ML-r2SCAN+rVV10 shifted to the HSE06 gap predicts that NaAg$_2$InBr$_6$ [No. 146] has a refractive index at 589 nm of 2.10.

ML-r2SCAN meta-GGA gives MoZn5 [P321] an average imaginary part of the interband relative permittivity (800–2500 nm) of 28.0.

ML-r2SCAN meta-GGA predicts that zinc carbonate (001) [No. 2] has an occupied surface-state energy relative to the VBM of 0.344 eV.

ML-r2SCAN meta-GGA predicts that Hf$_2$Sc$_{10}$Cu$_9$Pd$_3$ [No. 65] has a density of states at the Fermi level of 0.69 per eV per atom.

ML-r2SCAN meta-GGA predicts that NPdIn$_6$ [No. 123] has a heat of formation with spin-orbit effects included of -0.12 eV/atom.

ML-r2SCAN meta-GGA gives CaEuIn [No. 62] a −ε$_1$/ε$_2$ at 633 nm of 0.22.

ML-r2SCAN meta-GGA predicts that NiAlPt$_2$ [No. 123] has a DOS at E$_F$ with SOC of 0.431 per eV per atom.

ML-r2SCAN meta-GGA gives SrBaIn [No. 194] a bulk modulus (K) of 21 GPa.

ML-r2SCAN+U gives Mn$_{31}$CrBO$_{37}$ [No. 164] a ΔE to next CB (same spin) of 0.68 eV.

ML-r2SCAN meta-GGA gives Pt2Ge5 [P-3m1] a Young's modulus E of 83 GPa.

ML-r2SCAN meta-GGA predicts that In$_2$MnW$_3$ [No. 166] has an electron spin polarisation at ε$_F$ of -3 %.

ML-r2SCAN meta-GGA gives M'-gadolinium tantalate (temperature: 300 K) a four-phonon share of heat-carrying phonon scattering in per cent of 3.74.

ML-r2SCAN+rVV10 predicts that Ti$_5$Al$_2$C$_3$ (0001) on BaF$_2$ (111) has an interfacial dipole energy of 3.06 eV.

ML-r2SCAN shifted to the HSE06 gap predicts that CaAlH5 [Pnma] has a threshold energy for direct absorption of 1 per micrometer of 4.44 eV.

ML-r2SCAN+rVV10 gives B$_{11}$H$_{13}$Cl$_2$N$_3$Co [No. 2] a ΔE to next CB (same spin) of 0.04 eV.

ML-r2SCAN+rVV10 predicts that Rb$_3$PaPu$_2$Se$_6$ [No. 12] has a spin polarization of the current of 100 %.